Approximate values: calculated results with some random noise added.

In the approximate DFT (r2SCAN) description of vacancy-assisted diffusion of substitutional Hf on Y sites in bixbyite yttrium sesquioxide (Ia-3, no. 206, q = -2), the energy of the highest saddle point for an impurity jump is 3.38 eV.
Question: For vacancy-assisted diffusion of substitutional S on O sites in garnet Y3Al5O12 (Ia-3d, no. 230, q = 0) (remark: At the highest saddle the closed shell isn't the lowest electronic state), what is the energy of the highest saddle point for an impurity jump in approximate hybrid DFT (HSE06)? Answer: about 3.35 eV.
Next is vacancy-assisted diffusion of substitutional N on O sites in α-quartz silicon(IV) oxide (P3_221, no. 154, q = -1) (remark: At the highest saddle the closed shell isn't the lowest electronic state), where approximate DFT (r2SCAN) puts the energy of the highest saddle point for an impurity jump at 4.5 eV.
When vacancy-assisted diffusion of substitutional As on N sites in hexagonal boron nitride (P6_3/mmc, no. 194, q = +1) is treated with approximate hybrid DFT (HSE06), the energy of the highest saddle point for an impurity jump is about 4.16 eV.
For In migration by the vacancy mechanism in TiN (Fm-3m, rock-salt, on Ti's site, paired with a vacancy of Ti), the energy of the highest saddle point for an impurity jump expected from approximate DFT (r2SCAN) is about 1.58 eV.
